# Estimates from a network trained on simulations (not calculations)

MoGa7 (space group P-3m1) | ML-DFT-r2SCAN | intrinsic resistivity at 300 K: 34.4 uOhm cm
In2AsP (space group P-4m2), interstitial Be | an ML model of the study of a defect (r2SCAN+rVV10, against HSE06's band edges) (remark: further charges may be stable) | formation energy of the defect with the Fermi level at mid-gap, under growth conditions that favour it: 1.42 eV
Cu2Ge (space group Pnma) | ML-DFT-r2SCAN | intraband plasma frequency: 6.52 eV
RbNd2AgSe4 (space group Cmcm) | ML-r2SCAN+rVV10 | effective mass of a hole (m*_h): 0.75 m_0